Estimates from a network trained on simulations for materials that may not exist:

With ML-r²SCAN, we obtain for CsLiRhF6 [P312] (remark: without LO-TO splitting) a highest optical phonon frequency at Γ of 595 1/cm.
With ML-HSE, we obtain for a missing Ca atom in Ca₆CBi₂ [P4/mmm] (remark: further charges may be stable) a (0/-1) charge transition level above the VBM of 0.16 eV.
Calculations on MgLiF₃(0 0 1) [Pnma] (from the bulk band edges) with ML-r²SCAN yield an IP of 9.21 eV.
With ML-r²SCAN, we obtain for amorphous Si45Al42B13 oxynitride with 49% N (remark: a learned potential made the glass) a low-frequency dielectric constant of 7.7.